Rough figures, taken from calculations and perturbed at random

At the approximate HSE06 level, Ba replacing Hf paired with an O-site vacancy (Ba_Hf–V_O) in m-hafnium oxide shows an E(-1/-2) - E_VBM of 5.27 eV. According to approximate HSE06, C on O's site next to W on Hf's site in HfZrO4 (space group Pc) (an ordered alloy) has an E(-1/-2) - E_VBM of 4.8 eV.